Cu₄Ga₃Si₂ (R3̄m, No. 166)
functional: ML-r2SCAN
bulk modulus K: 111 GPa

Ba₁₁SrP₆SO₂₈ (Pmn2₁, No. 31), evaluated at temperature T = 300 K
functional: ML-r2SCAN
isotopically pure lattice thermal conductivity: 0.7 W m⁻¹ K⁻¹

amorphous Hf46Ge33Ba15Ga6 oxide
functional: ML-r2SCAN+rVV10
remark: a learned potential made the glass
formation energy per atom (E_form): -2.9 eV/atom

Al₄Ga₂Se₉ (Immm, No. 71), evaluated at temperature T = 300 K
functional: ML-r2SCAN+rVV10
isotopically pure lattice thermal conductivity: 3 W m⁻¹ K⁻¹